Machine-learning estimates, not calculations

ML-estimated r2SCAN+rVV10 predicts that NdGa₂(101̄1) on Pt(111) has an interface separation energy of 3.9 J/m2.
ML-estimated r2SCAN+rVV10 gives BaSnF₆(101̄0) on Bi₂TeO₆(010) an interface separation energy of 0.8 J/m2.
ML-estimated r2SCAN+rVV10 predicts that C2/m Hf2Te(001) on Pm-3m FeNi3(100) has an interface separation energy of 2.4 J/m2.
ML-estimated r2SCAN+rVV10 gives TbMg(110) on Rh(100) an interface separation energy of 4.6 J/m2.
ML-estimated r2SCAN+rVV10 gives I41md TaAs(001) on Fm-3m HfC(100) an interface separation energy of 2.8 J/m2.
ML-estimated r2SCAN+rVV10 predicts that PdF₄(100) on SrSi₆N₈(010) has an interface separation energy of 5.3 J/m2.
ML-estimated r2SCAN+rVV10 gives Co₂Si(001) on VB₂(101̄1) an interface separation energy of 3.7 J/m2.
ML-estimated r2SCAN+rVV10 gives R-3c Al2O3(0001) on Fm-3m Mg2Sn(111) an interface separation energy of 2.1 J/m2.
ML-estimated r2SCAN+rVV10 gives a Cd(0001) coating on rock salt-type VN(001) (remark: this method has passed no lab check, and failed one on pairs that react) a work of interfacial separation per unit area of 0.9 J/m2.
ML-estimated r2SCAN+rVV10 gives W₂C(111) on PtIn₂(110) an interface separation energy of 2.9 J/m2.
ML-estimated r2SCAN+rVV10 predicts that P4/mmm PdHg(110) on P6/mmm MgB2(0001) has an interface separation energy of 2.5 J/m2.
ML-estimated r2SCAN+rVV10 predicts that Ta₂AlC(0001) on LiBr(100) (remark: this method failed a lab check: work of separation) has an interface separation energy of 0.6 J/m2.
ML-estimated r2SCAN+rVV10 gives Sc(0001) on Ni2Si(100) (Co2Si structure) (remark: this method has passed no lab check, and failed one on pairs that react) a work of interfacial separation per unit area of 4 J/m2.
ML-estimated r2SCAN+rVV10 gives CoSi₂(111) on TaNi₂(110) an interface separation energy of 4.2 J/m2.
ML-estimated r2SCAN+rVV10 predicts that Ta₂C(101̄0) on La₂O₂Se(011̄1) (remark: this method failed a lab check: work of separation) has an interface separation energy of 1.9 J/m2.
ML-estimated r2SCAN+rVV10 predicts that Immm LiC(011) on F-43m GaN(110) has an interface separation energy of 1.5 J/m2.
ML-estimated r2SCAN+rVV10 gives I4/mmm La2O2Te(101) on I4122 CdAs2(100) an interface separation energy of 0.6 J/m2.
ML-estimated r2SCAN+rVV10 gives Pm-3m Ti3InN(100) on Pm-3m NdCd(100) an interface separation energy of 2.4 J/m2.
ML-estimated r2SCAN+rVV10 gives Im-3m Mo(111) on P63mc CdSe(0001)B (remark: this method failed a lab check: work of separation) an interface separation energy of 2.6 J/m2.
ML-estimated r2SCAN+rVV10 predicts that Pt₂Si(112) on PdF₄(110) (remark: this method failed a lab check: work of separation) has an interface separation energy of 2.6 J/m2.
ML-estimated r2SCAN+rVV10 gives Pm-3m ScPd3(100) on C2221 BaNb2O6(001) (remark: this method failed a lab check: work of separation) an interface separation energy of 2 J/m2.
ML-estimated r2SCAN+rVV10 predicts that Fm-3m RbBr(110) on R-3m Sr2NBr(10-14) has an interface separation energy of 0.4 J/m2.
ML-estimated r2SCAN+rVV10 gives R-3m Pt2Te3(0001) on I4/mcm Hf2Si(211) an interface separation energy of 1.6 J/m2.
ML-estimated r2SCAN+rVV10 predicts that ZrMo₂(100) on Ba₃GeO(010) (remark: this method failed a lab check: work of separation) has an interface separation energy of 1.8 J/m2.
ML-estimated r2SCAN+rVV10 predicts that Ta₂Se(001) on PtS(101) (remark: this method failed a lab check: work of separation) has an interface separation energy of 0.7 J/m2.
ML-estimated r2SCAN+rVV10 gives Pd(111) on HfMo₂(111) an interface separation energy of 5.3 J/m2.
ML-estimated r2SCAN+rVV10 gives RbHoSe₂(0001) on Ac₂O₃(0001) an interface separation energy of 0.2 J/m2.
ML-estimated r2SCAN+rVV10 predicts that Sc₅Ge₃(101̄0) on CuAlS₂(101) (remark: this method failed a lab check: work of separation) has an interface separation energy of 1.9 J/m2.
ML-estimated r2SCAN+rVV10 gives Ca(001) on OsB2(110) (ruthenium diboride structure) (remark: this method has passed no lab check, and failed one on pairs that react) a work of interfacial separation per unit area of 2.5 J/m2.
ML-estimated r2SCAN+rVV10 gives BiCuS₂(001) on SnS(100) an interface separation energy of 0.4 J/m2.
ML-estimated r2SCAN+rVV10 predicts that Co(0001) on PtSi(011) (MnP structure) (remark: this method has passed no lab check, and failed one on pairs that react) has a work of interfacial separation per unit area of 3.2 J/m2.
ML-estimated r2SCAN+rVV10 gives P63/mmc MoSe2(0001) on R-3m AgScO2(0001) an interface separation energy of 1 J/m2.